Estimates for ideal, clean interfaces

ML-predicted r2SCAN+rVV10 gives tetragonal tin(110) grown on tetragonal silver indium sulfide (110) (remark: this method failed a lab check: work of separation) an ideal work of separation (W_sep) of 0.7 J/m2.